Surrogate-model predictions

Bi(01-12)/YScO3(100) junction by estimated r2SCAN+rVV10 (remark: this method failed a lab check: work of separation) -> ideal work of separation (W_sep) 0.5 J m⁻²
PtGe(001)/Zr5Te4(100) junction by estimated r2SCAN+rVV10 -> ideal work of separation (W_sep) 1.15 J m⁻²
antifluorite-type Na2O(111) with a Ni(001) overlayer by estimated r2SCAN+rVV10 (remark: this method failed a lab check: a work of adhesion's change between two substrates) -> separation work 0.68 J m⁻²
MgCu2(110)/Rb2PtCl6(110) junction by estimated r2SCAN+rVV10 (remark: this method failed a lab check: work of separation) -> ideal work of separation (W_sep) 1.46 J m⁻²
Rb2Te(110)/LiRhO2(10-14) junction by estimated r2SCAN+rVV10 -> ideal work of separation (W_sep) 0.71 J m⁻²
Zr3Si(100)/TmAu(100) junction by estimated r2SCAN+rVV10 -> ideal work of separation (W_sep) 3.15 J m⁻²
δ-NbN(100)/In2Si2O7(010) junction by estimated r2SCAN+rVV10 (remark: this method failed a lab check: work of separation) -> ideal work of separation (W_sep) 2.12 J m⁻²
Ge2ON2(100)/LaCrO3(100) junction by estimated r2SCAN+rVV10 -> ideal work of separation (W_sep) 3.18 J m⁻²
Pd3Sn(100)/PbZrO3(100) junction by estimated r2SCAN+rVV10 (remark: this method failed a lab check: work of separation) -> ideal work of separation (W_sep) 1.06 J m⁻²
Fm-3m SnTe(110) on P42/mnm FeGa3(001) by estimated r2SCAN+rVV10 -> ideal work of separation (W_sep) 1.19 J m⁻²
PdCoO2(01-12)/Nb4AlC3(0001) junction by estimated r2SCAN+rVV10 -> ideal work of separation (W_sep) 3.86 J m⁻²
Ag(110)/CoGe(100) junction by estimated r2SCAN+rVV10 -> ideal work of separation (W_sep) 2.02 J m⁻²
Zr3GeO8(101)/Ag2GeS3(100) junction by estimated r2SCAN+rVV10 -> ideal work of separation (W_sep) 0.75 J m⁻²
Pt3Te4(0001)/CuInO2(01-12) junction by estimated r2SCAN+rVV10 (remark: this method failed a lab check: work of separation) -> ideal work of separation (W_sep) 0.64 J m⁻²
YGe3(010)/BaCu2O2(001) junction by estimated r2SCAN+rVV10 (remark: this method failed a lab check: work of separation) -> ideal work of separation (W_sep) 2.45 J m⁻²
Pnnm CrB4(101) on P42/mnm MoO2(100) by estimated r2SCAN+rVV10 -> ideal work of separation (W_sep) 1.79 J m⁻²